Learned estimates of DFT results (not calculations).

ML-BEEF-vdW, on RPBE's structures run on YLaO3 in P21/m, (100) surface finished: E_ads(F) from BEEF-vdW = 0.38 eV
ML-r²SCAN+U run on MgF2 in Pnma finished: E_form = -3.75 eV per atom